Machine-learning estimates for possibly hypothetical materials (not first-principles results)

Within ML-HSE06 hybrid DFT, CsBiPuO6 (space group P42nm) is found to have an estimated VBM–CBM gap of 2.13 eV.
Bi2TeSe4 (3 1 -2) (space group No. 12) (from the bulk band edges) was studied in ML-HSE06 hybrid DFT, where its IP equals 5.18 eV.
Within ML-r2SCAN meta-GGA, SrRh3 (space group R-3m) is found to have a room-temperature resistivity of 86 μΩ cm.
Within ML-r2SCAN meta-GGA, Y2Pt4Ga3Si (space group No. 115) is found to have a Drude plasma frequency of 4.40 eV.